Approximate values: calculated results with some random noise added.

The short answer is that the approximate r²SCAN ΔEm ([0 1 0] direction) for interstitial Be (Be_i) diffusion in YF3 (Pnma, orthorhombic, doubly positive) is 1.17 eV.
The entry for interstitial Ga (Ga_i) diffusion in AlAs (F-43m, zinc-blende, singly positive) records the approximate r²SCAN 3D migration barrier as 1.7 eV.
Checked the approximate HSE migration barrier within the (0 0 1) plane for interstitial K (K_i) diffusion in La2O3 (P-3m1, hexagonal, singly positive) and got 1.23 eV.
For interstitial Hf (Hf_i) diffusion in SnO (P4/nmm, tetragonal, doubly positive) (remark: r2SCAN's barrier changed by +0.37 eV from the smaller supercell to the larger, so it may not be converged in the cell's size; In r2SCAN a form with the displaced host atom further from the guest, or the host further rearranged, lies up to 0.5 eV below the lowest compact form), we find the approximate HSE migration barrier within the (0 0 1) plane to be 2.2 eV.
This section concerns vacancy-assisted diffusion of substitutional N on O sites in La2O3 (P-3m1, hexagonal, singly negative) (remark: At the highest saddle the closed shell isn't the lowest electronic state), whose migration barrier within the (0 0 1) plane in approximate r²SCAN is 1.95 eV.
